# Properties predicted by machine learning for real and hypothetical materials (not first-principles results)

According to ML-r²SCAN+rVV10, Rb$_2$SrBr$_4$ (rubidium strontium bromide) [I4/mmm] has a hole effective mass m$_h$* of 3 mₑ.